Predictions of a model fitted to DFT (not first-principles results).

- monoclinic Y3O4(001) in C2/m: ML-DFT-r2SCAN VBM depth below vacuum 3.55 eV
- tetragonal NaAg3Cl4(110) in I-42m: ML-r2SCAN+rVV10 VBM depth below vacuum 6.41 eV
- tetragonal LaAgTiO4(001) in P4/nmm: ML-DFT-r2SCAN VBM depth below vacuum 5.89 eV
- rhombohedral Ba32OTe31(0001) in R3m: ML-DFT-r2SCAN VBM depth below vacuum 3.77 eV
- Hf2Al4Fe3O15 in P4/mmm, (112) surface: ML-r2SCAN+U+rVV10 VBM depth below vacuum 6.55 eV
- Ag2Se5 in C2, (20-1) surface: ML-DFT-r2SCAN VBM depth below vacuum 5.01 eV
- Tl2W3Te7F6 in P-4m2, (001) surface: ML-r2SCAN+rVV10 VBM depth below vacuum 4.89 eV
- monoclinic C12H8CuN10(100) in P21/c: ML-r2SCAN+rVV10 VBM depth below vacuum 6.15 eV
- tetragonal NaBaBe3As3(100) in P4/nmm: ML-r2SCAN+rVV10 VBM depth below vacuum 3.87 eV
- tetragonal C17H26N2O9(001) in I41/a: ML-DFT-r2SCAN VBM depth below vacuum 5.77 eV
- rhombohedral Pt2BN7S24(11-20) in R3m: ML-r2SCAN+rVV10 VBM depth below vacuum 5.79 eV
- AgPa3O8 in Cmcm, (001) surface: ML-DFT-r2SCAN VBM depth below vacuum 5.93 eV
- monoclinic K2ZnZrS4(010) in Cm: ML-DFT-r2SCAN VBM depth below vacuum 4.84 eV
- rhombohedral K2Ag2Ge3Se2O12(01-12) in R3: ML-DFT-r2SCAN VBM depth below vacuum 5.22 eV
- orthorhombic sodium cuprate(III) in Cmcm, (010) surface plane: ML-r2SCAN+U VBM depth below vacuum 4.52 eV
- tetragonal Mg5Zr2N6(123) in I41/a: ML-DFT-r2SCAN VBM depth below vacuum 3.74 eV